* Pt3Sn(111) coating on TiO2(110) (rutile type): ML-r2SCAN+rVV10 with HSE06 band edges electron injection barrier 0.59 eV
* Ni(111) on LiCl(001) (rock salt structure): ML-r2SCAN+rVV10 with HSE06 band edges electron injection barrier 3.82 eV